Properties predicted by machine learning for materials that may not exist

We ran ML-r²SCAN+rVV10 on Pt₃Sn(111) on Nb-terminated 211 MAX-structured Nb₂AlC(0001) (remark: this method failed a lab check) and found that its interfacial cleavage energy is 4.95 J m⁻².
We ran ML-r²SCAN on the neutral silicon vacancy (VSi) in wurtz-stannite Cu₂MgSiS₄ (silicon chemical potential at its upper limit) and found that its energy of formation is 4.72 eV.
When Cmcm ScGe(001) on P63/m Nb3Se4(10-10) is calculated with ML-r²SCAN+rVV10 (remark: this method failed a lab check), the work of separation (WoS) is 1.47 J m⁻².
When cubic scandium fluoride (ScF₃) in Fm3̄m is calculated with ML-r²SCAN, the modulus of elasticity in shear is 40.1 GPa.
When the a-Be₀.₅Gd₀.₅O₀.₇₆N₀.₃₃/InP insulator-semiconductor interface is calculated with ML-r²SCAN with hybrid band edges (remark: a learned potential made the glass; this method failed a lab check), the electron barrier height is 2.19 eV.
We ran ML-r²SCAN+U on monoclinic InAlMnF₆ in C2 (at T = 300 K) and found that its κ_lat without phonon-isotope scattering is 0.78 W/m·K.
We ran ML-r²SCAN+rVV10, without spin-orbit coupling, over all directions on orthorhombic Mg₂CdTe₃ in Imm2 and found that its electron band mass is 0.178 m_0.
When the (100) surface of Ca4Hg3Zn in I4/mmm is calculated with ML-r²SCAN, the E_surf is 0.71 J m⁻².
When the 1L-MoSe₂/ZrTe₂ interface is calculated with ML-r²SCAN+rVV10, the work of separation without relaxation is 0.27 J m⁻².
When Rh(001) on MgAl2O4(001) (spinel structure) is calculated with ML-r²SCAN+rVV10 (remark: this method failed a lab check), the interfacial cleavage energy is 1.14 J m⁻².
When triclinic La₂Al₆Co₁₀GeB₈ in P1 is calculated with ML-r²SCAN, the formation energy is -0.42 eV/atom.
When monoclinic Pr₄Sb₅P₃O₂₂ in P2₁ is calculated with ML-r²SCANh (remark: without LO-TO splitting), the highest-frequency Γ mode without LO–TO splitting is 1144 cm-1.
We ran ML-r²SCAN+rVV10 on tetragonal Rb₆Lu₃Al₂Cl₂₃ in I4mm and found that its formation energy is -2.22 eV/atom.
We ran ML-r²SCAN+rVV10 on the 1L-GaTe/AuAl₂(111) interface and found that its work of separation without relaxation is 0.44 J m⁻².
We ran ML-r²SCAN on the (101̄1) surface of rhombohedral Y₂OsIr₃ in R3̄m and found that its work function is 3.04 eV.
We ran ML-r²SCAN on a film of SnTa on a-HfSiO₄, interfacial oxygen 7 nm⁻² (remark: a learned potential made the glass; this method failed a lab check) and found that its effective gate work function φm,eff is 4.83 eV.
We ran ML-r²SCAN, quasi-harmonic to first order on orthorhombic Pr₆Ti₂Al₆Si₉ in Imm2 and found that its mean linear thermal expansion coefficient at 300 K from r2SCAN is 10.3 ×10⁻⁶ K⁻¹.
When Im3̄m Na(110) on an I4̄ BAsO₄(100) substrate is calculated with ML-r²SCAN+rVV10 (remark: this method failed a lab check), the work of separation (WoS) is 1.91 J m⁻².
When the (001) surface of monoclinic Na₅MoO₅ in C2/m (from the bulk band edges) is calculated with ML-HSE06, the E_vac − E_VBM is 2.53 eV.
We ran ML-r²SCAN+rVV10 on amorphous W90Cu10 oxide (remark: a learned potential made the glass) and found that its volumetric mass density is 5.48 g cm⁻³.
When the (111) surface of orthorhombic ordered Mo₀.₅W₀.₅Br₃ in Fddd is calculated with an ML model of the study of adsorption in HSE06 (starting from r²SCAN's structures), the Ead of S using HSE06 is 0.36 eV.
We ran ML-r²SCAN with HSE06's shift on glassy Ti₀.₄₇Ge₀.₁₉La₀.₂Ga₀.₁₄O₁.₈₃ (remark: a learned potential made the glass; this method failed a lab check) and found that its predicted optical band gap Eg from the Tauc plot is 4.37 eV.
When the Ag_Ge + Ge_Ag antisite pair in orthorhombic Ag₃AlGe₂ in Imma (charge: 0) is calculated with ML-r²SCAN, the energy cost of swapping two nearby atoms is 0.19 eV.
When amorphous As30S25Te45 is calculated with ML-r²SCAN+D3 (remark: a learned potential made the glass), the energy of formation per atom is 0.05 eV/atom.
We ran ML-r²SCAN on orthorhombic TeSb₂O₆ in Pmmn and found that its formation energy is -1.23 eV/atom.
When orthorhombic BiVTeO₆ in P2₁2₁2 is calculated with ML-HSE06, the high-frequency dielectric constant is 4.95.
When NbGe₂ on a BAs(110) substrate is calculated with ML-r²SCAN, the energy per unit interface area is 1.46 J m⁻².
We ran ML-HSE06 on DyTl2Ga4SI7 in I4/mmm (remark: 4f levels left out) and found that its predicted electronic band gap is 1.67 eV.
When amorphous Si20Ge15Te65 is calculated with ML-r²SCAN+rVV10 (remark: a learned potential made the glass), the ΔE_form is 0.04 eV/atom.
We ran ML-r²SCAN on the (100) surface of FeGa4Al in I4/mcm and found that its work function is 4.28 eV.
We ran ML-r²SCAN+rVV10 on P6/mmm MgB₂(101̄1) on a Pm3̄m FeNi₃(100) substrate (remark: this method failed a lab check) and found that its work of separation (WoS) is 3.83 J m⁻².
When glassy Ge₀.₁₄S₀.₈₆ is calculated with an ML model of a learned potential, the volumetric mass density is 2.17 g cm⁻³.